Surrogate-model predictions for real and hypothetical materials.

Calculations on Zn₃Mg₃Sb₄ in Ibam, #72 with ML-DFT-r2SCAN yield a L* (CIELAB colour) of 78.
With ML-DFT-r2SCAN, we obtain for OsNi₂₄Si₇ in C2/m, #12 a L* (CIELAB colour) of 83.
With ML-DFT-r2SCAN, we obtain for La2AgGa3 in Fmmm a L* (CIELAB colour) of 74.
Calculations on InCa₂SrN in P4/mmm, #123 with ML-r²SCAN+rVV10 yield a L* (CIELAB colour) of 60.
With ML-DFT-r2SCAN, we obtain for Sc2Mg2AgAu2Ga in P-4m2 a L* (CIELAB colour) of 74.
With ML-DFT-r2SCAN, we obtain for Ag₃MnY₉Ca₅ in Fmmm, #69 a L* (CIELAB colour) of 80.
Calculations on PdEr₂Ge₂ in C2/m, #12 with ML-DFT-r2SCAN yield a L* (CIELAB colour) of 73.
With ML-DFT-r2SCAN, we obtain for La4Sn5B2 in P2/m a L* (CIELAB colour) of 77.
With ML-DFT-r2SCAN, we obtain for Ga₂Ag₁₅Pt₂ in R3̄m, #166 a L* (CIELAB colour) of 89.
With ML-DFT-r2SCAN, we obtain for IrCaP in Pnma, #62 a L* (CIELAB colour) of 70.
With ML-DFT-r2SCAN, we obtain for CuPdPt2 in P4/mmm a L* (CIELAB colour) of 87.
With ML-DFT-r2SCAN, we obtain for BaFeIr3 in I4mm a L* (CIELAB colour) of 81.
With ML-DFT-r2SCAN, we obtain for AlTa₃Si₂BS₁₂ in P4/mmm, #123 a L* (CIELAB colour) of 58.
Calculations on Si₈AgMg₂ in Immm, #71 with ML-DFT-r2SCAN yield a L* (CIELAB colour) of 77.
With ML-DFT-r2SCAN, we obtain for Sc₄Si₂Sn₅ in P1̄, #2 a L* (CIELAB colour) of 80.
With ML-DFT-r2SCAN, we obtain for Er2Pd2Al in P4/mbm a L* (CIELAB colour) of 77.